Machine-learning estimates, not calculations

At the surrogate r²SCAN+rVV10 level, F4̄3m NiMnSb(110)/Fd3̄m CoCr₂O₄(110) (remark: this method failed a lab check: work of separation) shows a work of separation of 2.3 J/m². According to surrogate r²SCAN+rVV10, P1̄ Bi₄O₇(010)/R3̄m RbLaSe₂(0001) has a work of separation of 0.8 J/m². At the surrogate r²SCAN+rVV10 level, P6̄m2 ZrTe(101̄1)/R3̄c Al₂O₃(011̄2) (remark: this method failed a lab check: work of separation) shows a work of separation of 1.2 J/m². According to surrogate r²SCAN+rVV10, Im3̄m Fe(100)/F4̄3m TmNiSb(110) (remark: this method failed a lab check: work of separation) has a work of separation of 2.9 J/m². At the surrogate r²SCAN+rVV10 level, Fm-3m LaMg3(111) on Fm-3m Na2Te(111) (remark: this method failed a lab check: work of separation) shows a work of separation of 0.9 J/m². According to surrogate r²SCAN+rVV10, Fm-3m Yb(110) on Pa-3 PdSb2(110) has a work of separation of 2.6 J/m². At the surrogate r²SCAN+rVV10 level, Pm3̄m FeCo(110)/I4̄2d CuPN₂(110) (remark: this method failed a lab check: work of separation) shows a work of separation of 2.7 J/m². At the surrogate r²SCAN+rVV10 level, P6̄m2 TaN(101̄0)/I4/mmm Ca₄As₂O(001) (remark: this method failed a lab check: work of separation) shows a work of separation of 0.9 J/m². According to surrogate r²SCAN+rVV10, Fm-3m Cu(111) on Fm-3m CaF2(111) (remark: this method failed a lab check: work of separation) has a work of separation of 0.4 J/m². At the surrogate r²SCAN+rVV10 level, Cmcm ZrSi(001)/Fm3̄m Al(111) shows a work of separation of 2.4 J/m². At the surrogate r²SCAN+rVV10 level, Cmcm ZrSi₂(001)/Im3̄m Ta(100) shows a work of separation of 4 J/m². According to surrogate r²SCAN+rVV10, Im3̄m Ta(110)/Pm3̄m BaMoO₃(100) has a work of separation of 3.8 J/m². According to surrogate r²SCAN+rVV10, In(101) on Ta-ended Ta2AlC(0001) (211 MAX structure) (remark: this method has passed no lab check, and failed one on pairs that react) has a work of separation of 3.1 J/m². At the surrogate r²SCAN+rVV10 level, P6₃/mmc InGaO₃(0001)/Fm3̄m ThO₂(111) shows a work of separation of 1.4 J/m². At the surrogate r²SCAN+rVV10 level, Pnma LaInO₃(110)/F4̄3m ZnSe(110) shows a work of separation of 0.7 J/m². According to surrogate r²SCAN+rVV10, Im3̄m Mo(110)/R3̄m RbPrSe₂(101̄4) (remark: this method failed a lab check: work of separation) has a work of separation of 1.5 J/m². At the surrogate r²SCAN+rVV10 level, Fm3̄m Rh₂P(110)/P4̄3m Cu₃VS₄(110) (remark: this method failed a lab check: work of separation) shows a work of separation of 1.4 J/m². At the surrogate r²SCAN+rVV10 level, P6₃/mmc Er(101̄0)/Pm3̄m ErMg(100) shows a work of separation of 2.2 J/m². According to surrogate r²SCAN+rVV10, Fm-3m YSe(100) on Fm-3m CaSe(100) (remark: this method failed a lab check: work of separation) has a work of separation of 1.2 J/m². At the surrogate r²SCAN+rVV10 level, Fm3̄m Ir(111)/I4/m Nb₄N₅(100) shows a work of separation of 3.1 J/m². At the surrogate r²SCAN+rVV10 level, P6₃/mmc PtSb(101̄1)/Pm3̄m BaMoO₃(100) shows a work of separation of 1.4 J/m². At the surrogate r²SCAN+rVV10 level, P63/mmc Er(10-10) on R-3m HgIn(10-14) shows a work of separation of 2.5 J/m². At the surrogate r²SCAN+rVV10 level, P4/nmm CuMnAs(001)/P6₃/mmc Ru(0001) shows a work of separation of 4.1 J/m². At the surrogate r²SCAN+rVV10 level, I4/mmm Ca₄Bi₂O(001)/R3̄m Sr₂NI(0001) shows a work of separation of 0.2 J/m².